Surrogate-model predictions for possibly hypothetical materials:

We ran ML-r2SCAN+D4 on the (010) surface plane of trizinc bis(orthophosphate) (space group Cmce, orthorhombic) and found that its ionisation energy is 7.59 eV.
We ran ML-r2SCAN on the (10-11) surface of YBi (space group P-6m2) and found that its E_surf is 0.78 J/m2.